Output of a DFT surrogate for known or invented materials (not simulated directly):

At the ML-HSE06+SOC level, In0.0625Al0.25Ga0.6875N/In0.1875Al0.1875Ga0.625N on GaN(0001) (remark: this method failed a lab check) shows a hole barrier from the first layer into the second of -0.18 eV.
According to ML-r²SCAN, Dy3NiSi2 [Pnma, no. 62] (remark: 4f levels left out) has a predicted band gap of 0.00 eV.
According to ML-r²SCAN, La2AlGe2(100) surface [C2/m, no. 12] has a work function of 3.08 eV.
According to ML-r²SCAN, the Cr3Ti–SiO2 interface (remark: a learned potential made the glass; this method failed a lab check) has an effective work function of 3.86 eV.
According to ML-r²SCAN, Sc2Ta5MnSn2GeC5 [Cm] has a mean linear thermal expansion at 300 K of 6.9 ppm/K.
According to ML-r²SCAN+rVV10, amorphous Se51Ge25P24 (remark: a learned potential made the glass) has a Young's modulus of 19.9 GPa.
At the ML-HSE06 level, amorphous Si0.54Al0.34Sr0.09Ta0.03O1.11N0.43 (remark: a learned potential made the glass) shows a predicted gap with tail states of 4.40 eV.
According to ML-PBEsol, TcIr2Ba [I4/mmm, no. 139] has a shear modulus of 38.7 GPa.